Machine-learning estimates, not calculations

ML-predicted HSE06 hybrid DFT gives a pair made of Al-site Ca and Al-site Cu in alpha-aluminium oxide a binding energy (positive if bound) for Ca_Al (q = -1) + Cu_Al (q = -2) → (Ca_Al-Cu_Al) (q = -3) of -0.67 eV.
ML-HSE06 hybrid DFT gives a pair made of O-site As and O-site S in magnesia (Fm-3m) a binding energy (positive if bound) for As_O (q = +1) + S_O (q = 0) → (As_O-S_O) (q = +1) of 0.94 eV.